Task: estimate the ML-DFT-r2SCAN result for TiMg56Si7N48 (space group F222).
Answer: total infrared intensity 36806 km/mol

Q: What does ML-DFT-HSE06 give for AlB3Pb4O10 (space group P41212)?
A: The estimated least direct gap is 4.15 eV.

Task: estimate the ML-r2SCAN+D4 result for In16Se15S (space group Cm).
Answer: Young's modulus 29.4 GPa

Task: estimate the ML-DFT-r2SCAN result for Y2(PdO3)3 (space group I213).
Answer: Debye temperature 446 K

Q: What does ML-DFT-r2SCAN give for Na2HfN6H12 (space group R-3c)?
A: The hole mass (in the ab plane) is 4.6 m_e.

Q: What does ML-r2SCAN + SOC give for P38H34N6 (space group P-1)?
A: The conduction spin splitting coefficient α is 0.0000 eV Å.

Task: estimate the ML-r2SCAN+rVV10 result for Au4As3Se (space group I-42m).
Answer: elastic constant (C13) 73 GPa

Task: estimate the ML-DFT-r2SCAN result for ZnNi4Cu (space group C2/m).
Answer: spin polarisation of current 54 %

Task: estimate the ML-r2SCAN shifted to the HSE06 gap result for AmGdRa2O6 (space group Fm-3m).
Answer: refractive index at long wavelengths 2.09

Task: estimate the ML-DFT-r2SCAN result for NaZr4O3N2H4Cl (space group P21/c).
Answer: volume 12.5 Å³/atom

Task: estimate the ML-DFT-r2SCAN result for Ir6Fe3CrTiZrLa (space group Cmmm).
Answer: permittivity at 633 nm (ε1) 5.2

Q: What does ML-DFT-r2SCAN give for Fe3Ru4Ga2 (space group P-3m1)?
A: The interband ε2 (5 eV) is 8.09.